Estimates, from a fitted model

NdFe2Ni2 datasheet
ML-estimated C44 (typ.): 33.5 GPa

# ML-estimated band gap of cubic HoNi0.8924Cu0.0276Sb (F-43m): 0.33 electronvolts

By comparison, the ML-estimated band gap of Cu0.5Ge0.95Sn0.05Pb1.75S4 is 1.4 eV.

Keep in mind that the ML-estimated band-gap energy of Tl0.1Cu1.95Mn0.98Sn0.99Se4 is 1.43 eV.

Zr3Ge (Pm-3n)'s ML-estimated Poisson ratio is 0.30.

SbTe2's room-temperature ML-estimated Debye temperature θ_D is 150 kelvin.

Yb2Ni9B8O24 has an ML-estimated formation enthalpy of -2.19 eV/atom at room temperature.

Cu3NbS3.91Se0.09's room-temperature ML-estimated band gap is 2.46 eV.

In contrast, PrTaO4 has an ML-estimated formation enthalpy of -3.50 eV/atom.

In addition, the ML-estimated bulk modulus B of CoCuSe2 is 45.5 GPa.

entry: LiInBr0.2I3.8O12 | ML-estimated band gap E_g | 4.24 electron-volts

At room temperature the ML-estimated band gap E_g of CuBiSb2Se6 is approximately 1.00 eV.